Output of a DFT surrogate (not simulated directly):

ML-r²SCAN+rVV10 gives two-layer Mn2CrSe3 (remark: this method failed a lab check) a W_sep of 0.383 J m⁻².
ML-r²SCAN+rVV10 predicts that two-layer InTeI (remark: this method failed a lab check) has a W_sep of 0.197 J m⁻².
ML-r²SCAN+rVV10 gives the FeCl3 homobilayer (parent space group 12) (remark: this method failed a lab check) a W_sep of 0.192 J m⁻².
ML-r²SCAN+rVV10 gives bilayer NbFeSe3 (remark: this method failed a lab check) a W_sep of 0.325 J m⁻².
ML-r²SCAN+rVV10 predicts that two-layer TeO2 (remark: this method failed a lab check) has a W_sep of 0.448 J m⁻².
ML-r²SCAN+rVV10 predicts that two-layer ZrOTe (remark: this method failed a lab check) has a W_sep of 0.313 J m⁻².
ML-r²SCAN+rVV10 predicts that two-layer MgCl2 (remark: this method failed a lab check) has a W_sep of 0.168 J m⁻².
ML-r²SCAN+rVV10 gives two-layer AcSe3 (remark: this method failed a lab check) a W_sep of 0.324 J m⁻².
ML-r²SCAN+rVV10 gives two-layer CrNH3F3 (remark: this method failed a lab check) a W_sep of 0.596 J m⁻².
ML-r²SCAN+rVV10 gives two-layer ScPS4 (remark: this method failed a lab check) a W_sep of 0.229 J m⁻².
ML-r²SCAN+rVV10 gives two-layer RuTeSe4 (remark: this method failed a lab check) a W_sep of 0.347 J m⁻².
ML-r²SCAN+rVV10 gives bilayer TaSe2I2 (remark: this method failed a lab check) a W_sep of 0.233 J m⁻².
ML-r²SCAN+rVV10 predicts that bilayer NbCoS4 (remark: this method failed a lab check) has a W_sep of 0.347 J m⁻².
ML-r²SCAN+rVV10 predicts that bilayer In2Si2O5(OH)4 (group 1) (remark: this method failed a lab check) has a W_sep of 0.426 J m⁻².
ML-r²SCAN+rVV10 gives bilayer GeNI (remark: this method failed a lab check) a W_sep of 0.238 J m⁻².
ML-r²SCAN+rVV10 gives two-layer IrSe2 (remark: this method failed a lab check) a W_sep of 0.612 J m⁻².
ML-r²SCAN+rVV10 predicts that bilayer MgCu3Br2(OH)6 (remark: this method failed a lab check) has a W_sep of 0.684 J m⁻².
ML-r²SCAN+rVV10 gives two-layer Sr2Tl2Se5 (remark: this method failed a lab check) a W_sep of 0.312 J m⁻².
ML-r²SCAN+rVV10 predicts that two-layer TaO2Br2 (remark: this method failed a lab check) has a W_sep of 0.240 J m⁻².
ML-r²SCAN+rVV10 gives two-layer MnMoTeO6 (remark: this method failed a lab check) a W_sep of 0.534 J m⁻².
ML-r²SCAN+rVV10 gives bilayer selenium (remark: this method failed a lab check) a W_sep of 0.298 J m⁻².
ML-r²SCAN+rVV10 gives two-layer HgSb2S4 (remark: this method failed a lab check) a W_sep of 0.429 J m⁻².
ML-r²SCAN+rVV10 gives two-layer Sb3S4 (remark: this method failed a lab check) a W_sep of 0.333 J m⁻².
ML-r²SCAN+rVV10 gives two-layer CrCuP2S6 (remark: this method failed a lab check) a W_sep of 0.268 J m⁻².
ML-r²SCAN+rVV10 gives two-layer HfTiS4 (remark: this method failed a lab check) a W_sep of 0.291 J m⁻².
ML-r²SCAN+rVV10 predicts that bilayer palladium (remark: this method failed a lab check) has a W_sep of 0.443 J m⁻².
ML-r²SCAN+rVV10 gives two-layer Bi2S3 (remark: this method failed a lab check) a W_sep of 0.271 J m⁻².
ML-r²SCAN+rVV10 gives two-layer Pt2TlS3 (remark: this method failed a lab check) a W_sep of 0.486 J m⁻².
ML-r²SCAN+rVV10 gives two-layer Zr2PTe2 (remark: this method failed a lab check) a W_sep of 0.361 J m⁻².
ML-r²SCAN+rVV10 gives two-layer Sb2S (remark: this method failed a lab check) a W_sep of 0.377 J m⁻².
ML-r²SCAN+rVV10 gives two-layer TaTiS4 (remark: this method failed a lab check) a W_sep of 0.339 J m⁻².
ML-r²SCAN+rVV10 predicts that two-layer FeCoTe4 (remark: this method failed a lab check) has a W_sep of 0.566 J m⁻².